Estimates from a network trained on simulations for possibly hypothetical materials (not calculations)

We ran ML-r²SCAN+rVV10 on amorphous yttrium alloy (ρ = 2.639 g/cm³) (remark: a learned potential made the glass) and found that its Young's modulus is 58 GPa. We ran ML-r²SCAN on the (010) surface of LiNbO3 (Amm2) and found that its surface energy is 0.84 J/m2. When SrTe(100) on top of Cu2HgSiTe4(001) is calculated with ML-r²SCAN+rVV10 (remark: this method failed a lab check), the work of separation is 0.59 J/m². We ran ML-r²SCAN on GaV2Ag6 (P6/mmm) and found that its predicted band gap is 0.00 eV. When O migration by the vacancy mechanism in Sr2CoSbO6 (C2/m) (charge: -2, path: the easiest) is calculated with ML-r²SCAN+U on a learned potential's paths, the migration barrier is 0.79 eV. When monoclinic K2LaInBr6 (P21/c, #14) is calculated with ML-r²SCAN+rVV10, the hole mass is 1.94 m_e. When a Pa-on-Sn substitution in monoclinic Li8Sn8PN7O8 (C2, #5) is calculated with ML-HSE (remark: further charges may be stable), the transition level above valence band (+1/0) is 1.31 eV. We ran ML-r²SCAN on Pb/AlGaN2(000-1) and found that its interface energy is 1.84 J/m². When tetragonal Cu3InS4 (I-42m, #121) is calculated with ML-r²SCAN, the plasma frequency is 3.58 eV. We ran ML-r²SCAN on trigonal Tm2TeO6(01-13) (P321, #150) (remark: 4f levels left out) and found that its ionization energy is 6.25 eV. When the neutral Se vacancy in orthorhombic SrYAgSe3 (Cmcm, #63) (Se-rich limit) is calculated with ML-r²SCAN+rVV10, the defect formation energy is 2.71 eV. When MgYRhO4 (Imma) is calculated with ML-r²SCAN (remark: without LO-TO splitting), the top optical phonon is 624 cm-1. We ran ML-r²SCAN on orthorhombic HfSiPo3Te3Ir(103) (Imm2, #44) and found that its work function is 4.61 eV. We ran an ML model of a dielectric-dependent hybrid + SOC on Ba0.5Sr0.5TiO3/LaSc0.5Lu0.5O3 on NdGaO3(001) (remark: this method failed a lab check) and found that its electron barrier from the first layer into the second is 3.14 eV. When cubic Sr3YN3 (P213, #198) is calculated with ML-r²SCAN+rVV10, the mean electron mass is 0.35 m_e. We ran ML-r²SCAN+rVV10 with HSE06 band edges on NaYS2(0001)/PtS(112), coincidence cell 2 and found that its valence offset (film less substrate) is -0.19 eV. When orthorhombic BaCdSnSe4 (Ama2, #40) is calculated with ML-r²SCAN+rVV10, the mean lattice thermal conductivity with one isotope of each element at 300 K by the Boltzmann equation in r2SCAN is 1.19 W/(m K). When a K-on-Ba substitution in trigonal BaMg2P2 (P-3m1, #164) is calculated with ML-DD-RSH-CAM (remark: further charges may be stable), the transition level above valence band (0/-1) is 0.07 eV. We ran ML-r²SCAN+rVV10 on WSe2(0001) on top of Ge4As2Bi7(0001) [R-3m] (remark: this method failed a lab check) and found that its work of separation is 0.34 J/m². When orthorhombic BPH4 (Amm2, #38) is calculated with ML-r²SCAN+rVV10, the mean electron mass is 0.78 m_e. We ran ML-r²SCAN+rVV10 with HSE06 band edges on ZrS3 monolayer contacted by Rh(100) (remark: this method failed a lab check) and found that its electron barrier is 0.31 eV. We ran ML-r²SCAN on a crystalline Hf3TaC4 gate on a-ZrO2 (remark: a learned potential made the glass) and found that its unrelaxed work of separation is 2.15 J/m². When monoclinic ThBPO3N2 (P21/c, #14) is calculated with ML-r²SCAN, the bulk modulus is 178 GPa. We ran ML-r²SCAN+rVV10 on P-62m TaN(11-20) on C2/m As2Te3(201) (remark: this method failed a lab check) and found that its work of separation is 0.34 J/m².